Estimated by a model fitted to DFT

polar orthorhombic HfO2 (Pca21), complex of substitutional K on the Hf sublattice and an extra, interstitial Ni atom | ML-predicted HSE06 | binding energy (positive if they attract) (between neutral defects) 4.78 eV